Properties predicted by machine learning for materials that may not exist (not calculations).

With ML-DFT (r2SCAN), we obtain for PuSrN₂ in C2/m a ΔEf of -1.3 eV/atom.

Calculations on InSc₂KS₄ in P2/m with ML-G0W0 with spin-orbit coupling yield an estimated energy gap of 1.6 eV.

With ML-r2SCAN with HSE06 band edges, we obtain for a film of LaRh₂ on CdSe(000-1) (remark: this method failed a lab check) a φBn of -0.2 eV.

Calculations on Al₅Ce₄Mn in P4/mmm with ML-DFT (r2SCAN) yield an unscreened plasma frequency of 2.3 eV.

Calculations on Ga₃Fe₂Ca₃ in C2/m with ML-DFT (r2SCAN) yield an estimated energy gap of 0.0 eV.

With ML-DFT (r2SCAN), we obtain for Cu as a dilute alloying solute in Mo (molybdenum) in Im-3m a solution energy referenced to the solute's elemental chemical potential of 1.1 eV.

Calculations on Sr4Ni8BP7C4 in I4/mmm with ML-DFT (r2SCAN) yield an unscreened plasma frequency of 3.0 eV.

Calculations on amorphous Zn₀.₃₈Ga₀.₃₄Al₀.₂₈O₁.₃₁ with ML-r2SCAN+rVV10 (remark: a learned potential made the glass) yield an E-modulus of 106 GPa.

Calculations on Bi₂SeS₂(10-17) in R-3m with ML-DFT (r2SCAN) yield an ionization energy of 5.7 eV.

With ML-HSE06 on a learned potential's paths, we obtain for antimony hopping between interstitial positions in La₂Ba₃Sb₄ in R3 (path: the easiest) a migration barrier Em of 0.7 eV.

Calculations on indium at the oxygen position (InO) in RhYLa₂O₆ in P2₁/c with ML-r2SCAN with HSE06 band edges (remark: further charges may be stable) yield an ε(0/-) − Ev of 2.1 eV.

With ML-hybrid DFT (HSE06), we obtain for Nb₂YNa₅B₂O₁₂(001) in Pnma (from the bulk band edges) an ionization energy of 6.3 eV.

Calculations on BaH₄P₂O₆ in P-1 with ML-r2SCAN and r2SCAN+rVV10 yield a low-frequency dielectric constant of 6.1.

With ML-r2SCAN with HSE06 band edges, we obtain for a germanium interstitial (Geᵢ) in Ge₂Si in C2/m (under the most favorable growth conditions for the defect) (remark: further charges may be stable) an E_form (EF at midgap) of 3.0 eV.

Calculations on Sn₄Ag₄Ce₃(121) in Immm with ML-DFT (r2SCAN) yield a r2SCAN-calculated chlorine adsorption energy ΔE_Cl of -2.2 eV.

With ML-HSEsol, we obtain for Ca2PdO4 in Pbam a low-frequency dielectric constant of 12.